Within ML-r2SCAN+U, FrCs3AtS2I3O17 [C2/m, No. 12] is found to have a CBM effective mass of 1.83 m_0.
Within ML-r2SCAN, K3MgGaCF10 [P2_1/c, No. 14] is found to have a CBM effective mass of 1.48 m_0.
Within ML-r2SCAN+rVV10, Pb2MgSe3 [P-3m1, No. 164] is found to have a CBM effective mass of 0.232 m_0.
Within ML-r2SCAN, AgAlCr2O8 [C2/c, No. 15] is found to have a CBM effective mass of 3.6 m_0.
ZnSiAsP [P-1, No. 2] was studied in ML-r2SCAN, without spin-orbit coupling, over all directions, where its CBM effective mass equals 0.41 m_0.
CsTe4Se2 [P1, No. 1] was studied in ML-r2SCAN+rVV10, where its CBM effective mass equals 0.49 m_0.
RbTaSBr4 [C2] was studied in ML-r2SCAN+rVV10, where its CBM effective mass equals 1.58 m_0.
Within ML-r2SCAN+U, CuZn2V2O8 [P-1, No. 2] is found to have a CBM effective mass of 14.0 m_0.
NaCaBiCl6 [P-31c] was studied in ML-r2SCAN+rVV10, where its CBM effective mass equals 1.88 m_0.
Within ML-r2SCAN+U, NiInO(TaO4) [P-1, No. 2] is found to have a CBM effective mass of 0.59 m_0.
Within ML-r2SCAN+rVV10, Cs2Sr2UTe6 [C2/m, No. 12] is found to have a CBM effective mass of 11.7 m_0.
Within ML-r2SCAN+rVV10, IH [P21/c] is found to have a CBM effective mass of 0.65 m_0.
Within ML-r2SCAN+rVV10, Al12P3Br3O23 [Cmcm] is found to have a CBM effective mass of 0.85 m_0.
Sr2N2Br [C2/c, No. 15] was studied in ML-r2SCAN, where its CBM effective mass equals 1.26 m_0.
HfMo3Cl10 [Cmmm, No. 65] was studied in ML-r2SCAN+rVV10, where its CBM effective mass equals 7.7 m_0.
Within ML-r2SCAN+rVV10, NaGe2N3 [Cmc2_1, No. 36] is found to have a CBM effective mass of 0.275 m_0.